Compound, Symmetry, Theory, Elastic tensor component C12 [GPa]
Ti3Cu4In2, P-62m, ML-r2SCAN, 88
Tl8Cr4UO18(NO3)2, P-1, ML-r2SCAN, 28
Ni2MnGeSe4, I-4, ML-r2SCAN, 56
Rh6Sn5Ga, P3m1, ML-r2SCAN, 126
Sc3NiIr2In2Al, Amm2, ML-r2SCAN, 120
Pd5Ga3, Cmmm, ML-r2SCAN, 149
Mg4Ag5Ta, P4/mmm, ML-r2SCAN, 68
Mn2Cu3Au4, C2/m, ML-r2SCAN, 129
ordered SrTe0.8S0.2, I4/mmm, ML-r2SCAN+rVV10, 35
Y2ScNi7P3, I-4m2, ML-r2SCAN, 95
Mg4Sc3Cu3Ir2, C2/m, ML-r2SCAN, 68
Ta3Nb3V3AsO24, C2, ML-r2SCAN, 53
Sc6AlZn3Ge2, Cmmm, ML-r2SCAN, 31
Ni3Ga3Al, I41/acd, ML-r2SCAN, 104
KY(SeO3)Cl2, P-1, ML-r2SCAN+rVV10, 18
C8H16As2O6Zn, P21/c, ML-r2SCAN+rVV10, 10